# ML estimates (not calculations)

* LaRhSb [No. 194]: ML-r²SCAN electron-phonon resistivity at 300 K 72 μΩ-cm
* YFeC$_2$ [No. 38]: ML-GGA-PBEsol electron-phonon resistivity at 300 K 83 μΩ-cm